# Surrogate-model predictions (not calculations)

formula & space group & theory & predicted E_gap [eV] \\
\hline
CoSnMoF₂ & P4/mmm & ML-HSE06 hybrid DFT & 0.0 \\